V7Si [Pm-3], (210) surface / ML-r²SCAN / workfunction: 4.12 eV